crystal  symmetry  functional  remark  r2SCAN gap with SOC [eV]
C16H18Cl2As4  P-1  ML-r2SCAN + spin-orbit coupling  -  3.2
CaAl2O4  P-421c  ML-r2SCAN + spin-orbit coupling  -  5.0
NaNb2O4(VO4)  Pna21  ML-r2SCAN + spin-orbit coupling  -  2.6
BaZrF6  R-3  ML-r2SCAN + spin-orbit coupling  -  7.4
Mo6H8O5  P2/c  ML-r2SCAN + spin-orbit coupling  -  0.8
PaI4F  I4/m  ML-r2SCAN + spin-orbit coupling  -  1.1
KNaTlF5  C2/c  ML-r2SCAN + spin-orbit coupling  -  3.9
Bi2Hg3O6  R-3c  ML-r2SCAN + spin-orbit coupling  -  2.2
KCaH3  Pm-3m  ML-r2SCAN + spin-orbit coupling  -  3.8
NdCrO4Br  C2/m  ML-r2SCAN + spin-orbit coupling  4f levels left out  1.1
C18H20Ag2N4O6S2  P-1  ML-r2SCAN + spin-orbit coupling  -  2.7
LaB2S4Br  P-1  ML-r2SCAN + spin-orbit coupling  -  2.8